# Neural-network predictions for possibly hypothetical materials

ML-DFT (r2SCAN) gives La$_3$ScCu$_{15}$Si$_{11}$ in Pmmm an interband part of Im ε(ω) at a photon energy of 1 eV of 29.1.